Estimated by a model fitted to DFT

tetragonal Zr3Te (100)/monoclinic Cu2SnS3 (010) was studied in ML-r2SCAN+rVV10 (remark: this method failed a lab check: work of separation), where its work of separation equals 2.8 J/m².